Properties predicted by machine learning for materials that may not exist (not simulated directly)

## Mg2GeSe2O2 (P21/m), at 300 K
ML-r²SCAN+rVV10 results
isotopically pure lattice thermal conductivity: 4 W/(m K)

## CaMg6NiO8 (P4/mmm), (221) surface
ML-r²SCAN+rVV10 results
ionization energy: 4.3 eV

## BiCu5Y2 (P-6m2)
ML-r2SCAN results
bulk modulus: 88 GPa

## Mg6Se5O (C2/m), Se vacancy
ML-DD-RSH-CAM results
remark: further charges may be stable
transition level above valence band (+1/0): 2.7 eV

## Cu2NbRbSb2As (I4/mmm)
ML-r2SCAN results
formation energy: -0.3 eV per atom

## NaAuBr4O12 (P1), N at the O position (N(O))
ML-HSE06 results
remark: further charges may be stable
transition level above valence band (0/-1): 2.7 eV

## ScTlSe2 (R-3m)
ML-r²SCAN+rVV10 results
electron effective mass: 1.0 electron masses

## amorphous Al66La30Ba4 oxide
ML-r²SCAN+rVV10 results
remark: a learned potential made the glass
density: 4.4 g/cm³

## Ge29Te30Se41 glass
ML-r²SCAN+rVV10 results
remark: a learned potential made the glass
density: 4.7 g/cm³

## Zn3La(110) surface (Pm-3m)
ML-r2SCAN results
work function: 3.4 eV

## KRuS2 (C2/c)
ML-r²SCAN+rVV10 results
electron effective mass: 3 electron masses

## La5As7W2Au2 (Cmcm)
ML-r²SCAN+rVV10 results
plasma frequency: 2.1 eV